# Machine-learning estimates for materials that may not exist (not simulated directly)

| Crystal | Theory | Remark | Hole barrier from the first layer into the second [eV] |
|---|---|---|---|
| β-AlIn0.25Ga0.75O3/β-AlGaO3 heterostructure, pseudomorphic on β-Ga2S3(−201) | an ML model of a dielectric-dependent hybrid+SOC | this method failed a lab check | 0.14 |
| Ca0.5Pb0.5HfO3/Sr0.5Pb0.5HfO3 heterostructure, pseudomorphic on BaZrO3(001) | an ML model of a dielectric-dependent hybrid+SOC | this method failed a lab check | 0.18 |
| Sr0.5Pb0.5Sn0.75Ti0.25O3/BiGa0.5Lu0.5O3 heterostructure, pseudomorphic on BiScO3(001) | an ML model of a dielectric-dependent hybrid+SOC | this method failed a lab check | -0.27 |
| Ca0.5Pb0.5GeO3/SrZrO3 heterostructure, pseudomorphic on Ba0.5Pb0.5TiO3(001) | an ML model of a dielectric-dependent hybrid+SOC | this method failed a lab check | 1.31 |
| LaScO3/Ba0.5Pb0.5Hf0.75Zr0.25O3 heterostructure, pseudomorphic on BiScO3(001) | an ML model of a dielectric-dependent hybrid+SOC | this method failed a lab check | -0.45 |
| β-Al1.25In0.5Ga0.25O3/β-(Al0.375Ga0.625)2O3 heterostructure, pseudomorphic on β-Al1.25In0.5Ga0.25O3(001) | an ML model of a dielectric-dependent hybrid+SOC | this method failed a lab check | -0.10 |
| β-(Al0.375Ga0.625)2O3/β-(Al0.75In0.25)2O3 heterostructure, pseudomorphic on β-Al0.5Ga1.5O3(001) | an ML model of a dielectric-dependent hybrid+SOC | this method failed a lab check | 0.14 |
| NaNbO3/YGaO3 heterostructure, pseudomorphic on KTaO3(001) | an ML model of a dielectric-dependent hybrid+SOC | this method failed a lab check | 0.21 |
| β-AlGaO3/β-AlIn0.25Ga0.75O3 heterostructure, pseudomorphic on β-Ga2O3(010) | an ML model of a dielectric-dependent hybrid+SOC | this method failed a lab check | 0.08 |
| Ba0.5Sr0.5TiO3/LaScO3 heterostructure, pseudomorphic on BaTiO3(001) | an ML model of a dielectric-dependent hybrid+SOC | this method failed a lab check | 0.30 |
| La0.5Bi0.5Al0.75Sc0.25O3/K0.5Na0.5TaO3 heterostructure, pseudomorphic on K0.5Ag0.5Ta0.75Sb0.25O3(001) | an ML model of a dielectric-dependent hybrid+SOC | this method failed a lab check | 0.43 |
| β-(In0.125Ga0.875)2O3/β-AlGaO3 heterostructure, pseudomorphic on β-Al0.5In0.5GaO3(001) | an ML model of a dielectric-dependent hybrid+SOC | this method failed a lab check | 0.07 |
| SrGeO3/CaTiO3 heterostructure, pseudomorphic on La0.5Bi0.5In0.5Lu0.5O3(001) | an ML model of a dielectric-dependent hybrid+SOC | this method failed a lab check | 0.09 |
| β-Al1.5Ga0.5O3/β-Al0.5In0.25Ga1.25O3 on β-Al1.25Ga0.75O3(010) | an ML model of a dielectric-dependent hybrid+SOC | this method failed a lab check | -0.30 |
| KNbO3/LaAl0.5Y0.5O3 on SrZr0.5Ti0.5O3(001) | an ML model of a dielectric-dependent hybrid+SOC | this method failed a lab check | 0.28 |
| YSc0.75In0.25O3/NaNb0.75Sb0.25O3 heterostructure, pseudomorphic on SrSn0.5Ti0.5O3(001) | an ML model of a dielectric-dependent hybrid+SOC | this method failed a lab check | 0.07 |
| BaZrO3/KTa0.5Nb0.5O3 on LSAT(001) | an ML model of a dielectric-dependent hybrid+SOC | this method failed a lab check | 0.04 |
| LaAl0.25Sc0.75O3/Ba0.5Sr0.5TiO3 heterostructure, pseudomorphic on SrTiO3(001) | an ML model of a dielectric-dependent hybrid+SOC | this method failed a lab check | -0.24 |
| β-Al1.25In0.5Ga0.25O3/β-(Al0.25Ga0.75)2O3 heterostructure, pseudomorphic on β-In2O3(001) | an ML model of a dielectric-dependent hybrid+SOC | this method failed a lab check | -0.22 |
| CaGeO3/CaSnO3 heterostructure, pseudomorphic on NaNbO3(001) | an ML model of a dielectric-dependent hybrid+SOC | this method failed a lab check | 0.54 |
| AgSbO3/PbZrO3 heterostructure, pseudomorphic on NdScO3(001) | an ML model of a dielectric-dependent hybrid+SOC | this method failed a lab check | -0.22 |
| β-Al0.25In0.25Ga1.5O3/β-(Al0.25Ga0.75)2O3 heterostructure, pseudomorphic on β-Al1.25In0.25Ga0.5O3(001) | an ML model of a dielectric-dependent hybrid+SOC | this method failed a lab check | 0.02 |
| KNbO3/KTa0.5Nb0.5O3 on Ba0.5Pb0.5TiO3(001) | an ML model of a dielectric-dependent hybrid+SOC | this method failed a lab check | 0.09 |
| PbHfO3/LaAl0.25Y0.75O3 heterostructure, pseudomorphic on LaInO3(001) | an ML model of a dielectric-dependent hybrid+SOC | this method failed a lab check | 0.68 |
| β-Al0.5In0.25Ga1.25O3/β-Al1.25In0.5Ga0.25O3 heterostructure, pseudomorphic on β-AlGaO3(−201) | an ML model of a dielectric-dependent hybrid+SOC | this method failed a lab check | 0.03 |
| LaSc0.75In0.25O3/Ba0.5Ca0.5SnO3 on NdScO3(001) | an ML model of a dielectric-dependent hybrid+SOC | this method failed a lab check | 0.78 |
| LaAl0.25Sc0.75O3/AgNbO3 heterostructure, pseudomorphic on NdScO3(001) | an ML model of a dielectric-dependent hybrid+SOC | this method failed a lab check | -0.88 |
| La0.5Bi0.5LuO3/LaAl0.25Sc0.75O3 heterostructure, pseudomorphic on KTa0.75Sb0.25O3(001) | an ML model of a dielectric-dependent hybrid+SOC | this method failed a lab check | 0.98 |
| β-Al0.5In0.25Ga1.25O3/β-Al0.75Ga1.25O3 on β-In0.25Ga1.75O3(−201) | an ML model of a dielectric-dependent hybrid+SOC | this method failed a lab check | 0.19 |
| β-AlIn0.5Ga0.5O3/β-Al1.5In0.25Ga0.25O3 heterostructure, pseudomorphic on β-Ga2O3(010) | an ML model of a dielectric-dependent hybrid+SOC | this method failed a lab check | 0.13 |
| β-(In0.125Ga0.875)2O3/β-(Al0.75Ga0.25)2O3 heterostructure, pseudomorphic on β-Al0.75Ga1.25O3(001) | an ML model of a dielectric-dependent hybrid+SOC | this method failed a lab check | 0.36 |
| La0.5Bi0.5Al0.25Sc0.75O3/LaGaO3 on CaZr0.5Ge0.5O3(001) | an ML model of a dielectric-dependent hybrid+SOC | this method failed a lab check | 1.04 |